{"formula": "amorphous Pt71Sc29 oxide", "xc": "ML-r²SCAN+rVV10", "remark": "a learned potential made the glass", "Young's modulus [GPa]": 89}
{"formula": "amorphous 74SnO2–17HfO2–9ZnO (mol%)", "xc": "ML-r²SCAN+rVV10", "remark": "a learned potential made the glass", "Young's modulus [GPa]": 130}
{"formula": "amorphous Ta94O6 (2.259 g/cm3)", "xc": "ML-r²SCAN+rVV10", "remark": "a learned potential made the glass", "Young's modulus [GPa]": 153}
{"formula": "amorphous Ga53H27N11C9 (2.290 g/cm3)", "xc": "ML-r²SCAN+rVV10", "remark": "a learned potential made the glass", "Young's modulus [GPa]": 119}